Predictions of a model fitted to DFT for real and hypothetical materials (not simulated directly):

| crystal | method | remark | Schottky barrier Φn [eV] |
|---|---|---|---|
| Pmmn Ag3Sn(100) on C2/m GaTe(20-1) | ML-r2SCAN+rVV10 with HSE06 band edges | this method failed a lab check | 0.67 |
| TbZn(110) [Pm3̄m]/NdAlO₃(0001) [R3̄c] contact, coincidence cell 4 | ML-r2SCAN+rVV10 with HSE06 band edges | this method failed a lab check; 4f levels left out | 0.97 |
| R-3m PdCoO2(0001) on P4/nmm Bi2OS2(001) | ML-r2SCAN+rVV10 with HSE06 band edges | this method failed a lab check | -0.34 |
| Pnnm Pd2B(110) on F-43m AlSb(110) | ML-r2SCAN+rVV10 with HSE06 band edges | this method failed a lab check | 1.09 |
| Ta(110) [Im3̄m]/RbF(100) [Fm3̄m] contact, coincidence cell 2 | ML-r2SCAN+rVV10 with HSE06 band edges | this method failed a lab check | 0.87 |
| P63/mmc Mg(10-11) on R-3 Te4O9(0001) | ML-r2SCAN+rVV10 with HSE06 band edges | this method failed a lab check | 0.15 |
| CrO₂(100) [P4₂/mnm]/CuScO₂(101̄0) [P6₃/mmc] contact | ML-r2SCAN+rVV10 with HSE06 band edges | this method failed a lab check | 2.98 |
| I41md TaAs(001) on Pnma GeS(100) | ML-r2SCAN+rVV10 with HSE06 band edges | this method failed a lab check | 0.60 |
| C2/m Ni3Sn4(001) on R-3 CaSnF6(01-12) | ML-r2SCAN+rVV10 with HSE06 band edges | this method failed a lab check | 1.20 |
| Rh(111) [Fm3̄m]/WSe₂(0001) [P6₃/mmc] contact | ML-r2SCAN+rVV10 with HSE06 band edges | this method failed a lab check | 0.70 |
| Cu(110) [Fm3̄m]/KH(100) [Fm3̄m] contact | ML-r2SCAN+rVV10 with HSE06 band edges | this method failed a lab check | 0.76 |
| NbSe₃(001) [P2₁/m]/BaCu₂S₂(101) [Pnma] contact | ML-r2SCAN+rVV10 with HSE06 band edges | this method failed a lab check | 1.45 |
| Pt(111) [Fm3̄m]/ZnO(112̄0) [P6₃mc] contact | ML-r2SCAN+rVV10 with HSE06 band edges | this method failed a lab check | 0.59 |
| Cu₁₅Si₄(110) [I4̄3d]/BP(110) [F4̄3m] contact, coincidence cell 2 | ML-r2SCAN+rVV10 with HSE06 band edges | this method failed a lab check | 1.27 |
| Be(0001) [P6₃/mmc]/La₂TiO₅(010) [Pnma] contact | ML-r2SCAN+rVV10 with HSE06 band edges | this method failed a lab check | 1.68 |
| Zr₅Si₃(0001) [P6₃/mcm]/YOF(0001) [R3̄m] contact | ML-r2SCAN+rVV10 with HSE06 band edges | this method failed a lab check | 1.50 |